Estimated by a model fitted to DFT

ML-estimated HSE06 run on monoclinic HfO2, first-neighbour pair formed by Ti substituting for Hf and Be at a site normally held by Hf (remark: shallow levels aren't counted) finished: E_C − ε(+1/0) = 5.03 eV